Q: What does ML-hybrid DFT (HSE06) give for a (010)-oriented Ba4Se3S surface (P-1) (from the bulk band edges)?
A: The ionization energy is 4.82 eV.

Q: What does ML-hybrid DFT (HSE06) give for Fe substituting for Ca (FeCa) in Ca3GeO (Pm-3m) (remark: further charges may be stable)?
A: The transition level above valence band (0/-1) is 0.29 eV.

Q: What does ML-hybrid DFT (HSE06) give for NH4CaCl3 (Pnma)?
A: The estimated band gap is 6.74 eV.

Task: estimate the ML-r²SCAN+rVV10 with HSE06 band edges result for the calcite-type magnesium carbonate (10−14)/titanium nitride (001) interface.
Answer: electron barrier 1.39 eV

Task: estimate the ML-hybrid DFT (HSE06) result for KBeHCl2 (Pnma).
Answer: estimated band gap 6.80 eV

Task: estimate the ML-DFT (r2SCAN) result for a neutral missing Cu atom (VCu) in SrLaCu4 intermetallic (P6/mmm) (Cu-rich).
Answer: formation energy 0.53 eV

Q: What does ML-DFT (r2SCAN) give for the silver molybdenum fluoride Ag3Mo2F9 (R-3c)?
A: The hole mass is 13.6 m_e.

Task: estimate the ML-DFT (r2SCAN) result for the (01-12) surface plane of Ba2Pd3Ir intermetallic (R-3m).
Answer: work function 2.66 eV

Q: What does ML-r²SCAN+D3 give for amorphous As–Te–Se (30 at.% As, 56 at.% Te and 14 at.% Se) (remark: a learned potential made the glass)?
A: The formation energy is 0.09 eV/atom.

Q: What does ML-DFT (r2SCAN) give for the 4H-SiC (000-1)–titanium digermanide interface?
A: The interface energy is 1.63 J/m².

Q: What does ML-DFT (r2SCAN) give for the (10-1) surface of Ba3LaCuAs4 (P21/c) (from the bulk band edges)?
A: The ionization energy is 3.11 eV.

Q: What does ML-hybrid DFT (HSE06) give for Ca14GaSi7SeS28 (P212121)?
A: The estimated band gap is 1.35 eV.